# Output of a DFT surrogate for known or invented materials (not calculations)

With ML-r2SCAN+rVV10 with HSE06 band edges, we obtain for the cubic CdS(110)/AlP(100) interface, fit 2 a valence-band offset (CdS minus AlP) of -0.4 eV.

Calculations on the YPO₄(100)/Ba₂TiO₄(001) interface, fit 2 with ML-r2SCAN+rVV10 with HSE06 band edges yield a valence-band offset (YPO₄ minus Ba₂TiO₄) of -1.5 eV.

With ML-r2SCAN+rVV10 with HSE06 band edges, we obtain for the InGaZnO₄(112̄0)/Li₂O(111) interface a valence-band offset (InGaZnO₄ minus Li₂O) of -0.4 eV.

With ML-r2SCAN+rVV10 with HSE06 band edges, we obtain for Pnma Sb2Se3(100) on Cmcm MgTi2O5(110), fit 2 a valence-band offset (Sb₂Se₃ minus MgTi₂O₅) of 2.1 eV.

With ML-r2SCAN+rVV10 with HSE06 band edges, we obtain for the Ag₂SO₄(111)/BaTe(100) interface a valence-band offset (Ag₂SO₄ minus BaTe) of -1.6 eV.

Calculations on I-42m Cu2CdSnTe4(101) on P4/nmm SnO(001) with ML-r2SCAN+rVV10 with HSE06 band edges yield a valence-band offset (Cu₂CdSnTe₄ minus SnO) of -0.2 eV.

With ML-r2SCAN+rVV10 with HSE06 band edges, we obtain for the ZrSe₃(001)/K₂Te(110) interface a valence-band offset (ZrSe₃ minus K₂Te) of -0.2 eV.

With ML-r2SCAN+rVV10 with HSE06 band edges, we obtain for the BaCu₂O₂(100)/trigonal SiO₂(101̄0) interface a valence-band offset (BaCu₂O₂ minus SiO₂) of 3.3 eV.

With ML-r2SCAN+rVV10 with HSE06 band edges, we obtain for the PrOI(001)/Ga₂AsP(001) [zincblende (100)] interface (remark: 4f levels left out) a valence-band offset (PrOI minus Ga₂AsP) of -2.3 eV.

With ML-r2SCAN+rVV10 with HSE06 band edges, we obtain for the Ba₂ZnAs₂(110)/SrMg₂As₂(0001) interface a valence-band offset (Ba₂ZnAs₂ minus SrMg₂As₂) of 0.6 eV.

Calculations on the CuInSe₂(101)/SnO₂(101) interface, fit 2 with ML-r2SCAN+rVV10 with HSE06 band edges yield a valence-band offset (CuInSe₂ minus SnO₂) of 2.5 eV.

With ML-r2SCAN+rVV10 with HSE06 band edges, we obtain for the GaSb(110)/t-HfO₂(001) interface, fit 2 a valence-band offset (GaSb minus HfO₂) of 4.4 eV.

With ML-r2SCAN+rVV10 with HSE06 band edges, we obtain for I-42d ZnGeP2(100) on Cc Ga2Se3(010) a valence-band offset (ZnGeP₂ minus Ga₂Se₃) of 0.4 eV.

Calculations on F-43m ZnSe(100) on P4/nmm SnO(001) with ML-r2SCAN+rVV10 with HSE06 band edges yield a valence-band offset (ZnSe minus SnO) of -0.6 eV.

Calculations on Fm-3m PbTe(110) on C2/c NdNbO4(110) with ML-r2SCAN+rVV10 with HSE06 band edges (remark: 4f levels left out) yield a valence-band offset (PbTe minus NdNbO₄) of 2.6 eV.

Calculations on the Ta₃N₅(110)/LaTaO₄(001) interface with ML-r2SCAN+rVV10 with HSE06 band edges yield a valence-band offset (Ta₃N₅ minus LaTaO₄) of 2.0 eV.

Calculations on the t-ZrO₂(101)/TiS₂(0001) interface with ML-r2SCAN+rVV10 with HSE06 band edges yield a valence-band offset (ZrO₂ minus TiS₂) of -1.5 eV.

With ML-r2SCAN+rVV10 with HSE06 band edges, we obtain for Pm-3m BaSnO3(100) on I-42d AgAlSe2(110), fit 2 a valence-band offset (BaSnO₃ minus AgAlSe₂) of -2.0 eV.

Calculations on the Cu₂HgSiSe₄(010)/RhF₃(0001) interface with ML-r2SCAN+rVV10 with HSE06 band edges yield a valence-band offset (Cu₂HgSiSe₄ minus RhF₃) of 1.0 eV.

With ML-r2SCAN+rVV10 with HSE06 band edges, we obtain for the AgBr(100)/CrGeTe₃(0001) interface a valence-band offset (AgBr minus CrGeTe₃) of -0.3 eV.

With ML-r2SCAN+rVV10 with HSE06 band edges, we obtain for the KBiS₂(101̄1)/GaAs(111)B interface a valence-band offset (KBiS₂ minus GaAs) of -1.6 eV.

With ML-r2SCAN+rVV10 with HSE06 band edges, we obtain for P41212 TeO2(101) on P42/nmc HfO2(100), fit 2 a valence-band offset (TeO₂ minus HfO₂) of 0.4 eV.

With ML-r2SCAN+rVV10 with HSE06 band edges, we obtain for the GaS(0001)/CaCO₃(0001) interface a valence-band offset (GaS minus CaCO₃) of 1.0 eV.

Calculations on Pnma Ca2Si(100) on F-43m ZnTe(110) with ML-r2SCAN+rVV10 with HSE06 band edges yield a valence-band offset (Ca₂Si minus ZnTe) of 0.8 eV.